Machine-learning estimates, not calculations

[ML-estimated HSE06] alpha-quartz SiO2 (P3221), substitutional P on the O sublattice next to S on the O site: binding energy (Fermi level at the valence band's top) = 0.83 eV
[ML-HSE06] cubic BN, nearest-neighbour pair of C at a site normally held by N and interstitial Cr (remark: shallow levels aren't counted): (+1/0) level measured from the valence band maximum = 3.54 eV
[surrogate HSE06] zinc-blende ZnSe, nearest-neighbor pair of Sr substituting for Zn and B replacing a Zn atom: binding energy (positive if they attract) (B_Zn(-1) + Sr_Zn(0) → B_Zn–Sr_Zn(-1)) = 0.37 eV
[ML-estimated HSE06] diamond-cubic Ge (Fd-3m), carbon substituting for germanium next to a chlorine atom at an interstitial site: binding energy (attraction positive) for C_Ge(0) + Cl_i(+1) → C_Ge–Cl_i(+1) = 0.5 eV
[surrogate HSE06] InGaZnO4 (P2/m), Mg at a site normally held by Ga adjacent to the Ca-on-In substitution, an ordered alloy: Fermi-level-dependent binding energy at the valence band's top = 0.26 eV
[surrogate HSE06] rhombohedral perovskite LaAlO3, Hf on Al's site next to Li on Al's site (remark: shallow levels aren't counted): thermodynamic +2/+1 level above the valence band = 0.35 eV
[ML-estimated HSE06] rutile GeO2, complex of Mg replacing a Ge atom and Zn substituting for Ge (remark: shallow levels aren't counted): 0/-1 thermodynamic level (from VBM) = 0.93 eV
[estimated HSE06] beta-Si3N4 (P63/m), O at a N site next to a K interstitial: defect-pair binding energy for O_N(-1) + K_i(+1) → O_N–K_i(0) = 1.45 eV